Al2O3 (Pbcn), Be on Al's site, in the growth that favours it most
functional: ML-r²SCAN with HSE06 band edges
remark: further charges may be stable
formation energy ΔEf with the Fermi level at the center of the bandgap: 1.41 eV

copper mercury aluminum sulfide CuHg₂AlS₄ (I4̄), sulfur vacancy, under the most favorable growth conditions for the defect
functional: ML-r²SCAN+rVV10 with HSE06 band edges
remark: further charges may be stable
formation energy ΔEf with the Fermi level at the center of the bandgap: 1.30 eV

magnesium niobium nitride Mg₂NbN₃ (C2/c), substitutional phosphorus on the nitrogen site, under the most favorable growth conditions for the defect
functional: ML-r²SCAN with HSE06 band edges
remark: further charges may be stable
formation energy ΔEf with the Fermi level at the center of the bandgap: 2.77 eV

ordered CaSe₀.₈Te₀.₂ (Immm), substitutional cesium on the selenium site, under the most favorable growth conditions for the defect
functional: ML-r²SCAN+rVV10 with HSE06 band edges
remark: further charges may be stable
formation energy ΔEf with the Fermi level at the center of the bandgap: 2.06 eV

magnesium zinc cadmium sulfide MgZn₄Cd₂S₇ (Fdd2), cadmium vacancy, under the most favorable growth conditions for the defect
functional: ML-r²SCAN with HSE06 band edges
remark: further charges may be stable
formation energy ΔEf with the Fermi level at the center of the bandgap: 1.65 eV

rubidium yttrium scandium telluride Rb₃Y₂ScTe₆ (C2/m), substitutional nitrogen on the tellurium site, under the most favorable growth conditions for the defect
functional: ML-r²SCAN+rVV10 with HSE06 band edges
remark: further charges may be stable
formation energy ΔEf with the Fermi level at the center of the bandgap: 1.43 eV

Ca4Sb2O (I4/mmm), Ge on Sb's site, in the growth that favours it most
functional: ML-r²SCAN+rVV10 with HSE06 band edges
remark: further charges may be stable
formation energy ΔEf with the Fermi level at the center of the bandgap: 0.28 eV

MgZn7Se8 (F-43m), Mn on Zn's site, in the growth that favours it most
functional: ML-r²SCAN with HSE06 band edges
remark: further charges may be stable
formation energy ΔEf with the Fermi level at the center of the bandgap: -0.05 eV

Mn7Zn7Cu2O16 (P3m1), Ta on Cu's site
functional: an ML model of the study of a defect (r²SCAN, against HSE06's band edges, with one trapped carrier's self-interaction removed)
remark: further charges may be stable
E_form (mid-gap Fermi level, growth conditions favoring the defect): 3.17 eV

BaAl₂Ge₂O₈ (C2/c), substitutional carbon on the germanium site, under the most favorable growth conditions for the defect
functional: ML-r²SCAN with HSE06 band edges
remark: further charges may be stable
formation energy ΔEf with the Fermi level at the center of the bandgap: 1.62 eV

manganese beryllium sulfide MnBeS₂ (I4̄2d), sulfur vacancy, under the most favorable growth conditions for the defect
functional: ML-r²SCAN with HSE06 band edges
remark: further charges may be stable
formation energy ΔEf with the Fermi level at the center of the bandgap: 2.30 eV

ordered MgSe₀.₂S₀.₈ (I4/mmm), substitutional nitrogen on the selenium site, under the most favorable growth conditions for the defect
functional: ML-r²SCAN with HSE06 band edges
remark: further charges may be stable
formation energy ΔEf with the Fermi level at the center of the bandgap: 0.91 eV

Sr3Ta6Si4O26 (P-62m), Al on Si's site, in the growth that favours it most
functional: ML-r²SCAN with HSE06 band edges
remark: further charges may be stable
formation energy ΔEf with the Fermi level at the center of the bandgap: 0.63 eV

CaZrN2 (I41/amd), Nb on Zr's site, in the growth that favours it most
functional: ML-r²SCAN with HSE06 band edges
remark: further charges may be stable
formation energy ΔEf with the Fermi level at the center of the bandgap: -0.16 eV

lithium tantalate (R3c), substitutional fluorine on the oxygen site, under the most favorable growth conditions for the defect
functional: ML-r²SCAN with HSE06 band edges
remark: further charges may be stable
formation energy ΔEf with the Fermi level at the center of the bandgap: -1.13 eV

gallium tin oxide Ga₄SnO₈ (C2/m), oxygen vacancy, under the most favorable growth conditions for the defect
functional: ML-r²SCAN with HSE06 band edges
remark: further charges may be stable
formation energy ΔEf with the Fermi level at the center of the bandgap: 0.25 eV